Machine-learning estimates, not calculations

ML-HSE06 gives a complex of calcium in place of one gallium atom and yttrium at a gallium site in wurtzite GaN a binding energy (positive if they attract) (Ca_Ga(+1) + Y_Ga(0) → Ca_Ga–Y_Ga(+1)) of 0.07 eV.
ML-HSE06 predicts that an extra, interstitial F atom beside substitutional P on the C sublattice in C [Fd-3m] has a binding energy associated with P_C(+1) + F_i(-1) → P_C–F_i(0) of 0.97 eV.
estimated HSE06 predicts that the O_Ga-S_O complex in β-Ga2O3 has an energy gain upon O_Ga(0) + S_O(0) → O_Ga–S_O(0) of 1.96 eV.
estimated HSE06 gives the first-neighbour pair formed by C substituting for O and substitutional Zn on the Sn site in rutile SnO2 [P42/mnm] a complex binding energy with E_F at the valence band's top of 3.23 eV.
surrogate HSE06 predicts that the 1NN complex of the C_O substitutional defect with the Fe_Si substitutional defect in α-quartz SiO2 has a binding energy (positive if they attract) (C_O(0) + Fe_Si(-1) → C_O–Fe_Si(-1)) of 0.45 eV.
surrogate HSE06 gives a complex of a F interstitial and interstitial H in zinc-blende GaSb a binding energy with pair and constituents neutral of 1.44 eV.
surrogate HSE06 predicts that a complex of an iron atom occupying an aluminum site and zirconium replacing an aluminum atom in α-Al2O3 has a binding energy (Fermi level at mid-gap) of 0.82 eV.
ML-estimated HSE06 predicts that the As_N-La_B pair in h-BN [P63/mmc] has an association energy for As_N(+1) + La_B(+2) → As_N–La_B(+3) of 1.64 eV.